compound	symmetry	theory	result
Al3CoSc2	Imma, No. 74	ML-DFT (r2SCAN)	elastic stiffness C66 80.5 GPa
Al5Ga4Pt	P4/mmm, No. 123	ML-DFT (r2SCAN)	spectral extent of optical hyperbolicity 0.000 eV
Cd4MgS5	Ibam	ML-r²SCAN shifted to the HSE06 gap	maximum theoretical PV efficiency for a 0.5-micrometer-thick absorber (direct absorption only) 11.9 %
K4Nd2S15U2Y4	C2/m, No. 12	ML-r²SCAN + spin-orbit coupling	conduction-electron spin splitting 0.0 meV
Ca4Ga6O12S	I-43m	ML-DFT (r2SCAN)	vibrational free energy F_vib at T = 1000 K -239 meV per atom
AlInS5Zn2	P1, No. 1	ML-DD-r²SCANH with spin-orbit coupling	offset of the lowest direct gap above the band gap computed with DD-r²SCANH 0.003 eV
CoO4V	Cm, No. 8	ML-r²SCAN+rVV10	Debye temp. 616 K
HfMn2Nb	I4/mmm, No. 139	ML-DFT (r2SCAN)	elastic stiffness C13 68 GPa